# ML estimates for possibly hypothetical materials (not first-principles results)

Within ML-r²SCAN+rVV10, Bi₂SnAg₄MgTe₈ (Cm, #8) is found to have an intraband plasma frequency of 0.41 eV. Within ML-r²SCAN, LuHfNb2V6Sn7 (Pm) is found to have an intraband plasma frequency of 1.73 eV. MgCa₄Au (P4/mmm, #123) was studied in ML-r²SCAN, where its intraband plasma frequency equals 4.05 eV. Within ML-r²SCAN, Ga₃Zn₄PdCu₂ (P4̄m2, #115) is found to have an intraband plasma frequency of 6.89 eV. Ta2Ti8Al2Pd5 (C2/m) was studied in ML-r²SCAN, where its intraband plasma frequency equals 2.26 eV. Zn₂Au₂Mg₂Sr (R3̄m, #166) was studied in ML-r²SCAN, where its intraband plasma frequency equals 5.76 eV. Within ML-r²SCAN, Ag₂Mg₂Sr (P3̄1m, #162) is found to have an intraband plasma frequency of 5.32 eV. Sr4Fe2Bi5 (P2/m) was studied in ML-r²SCAN+rVV10, where its intraband plasma frequency equals 2.99 eV.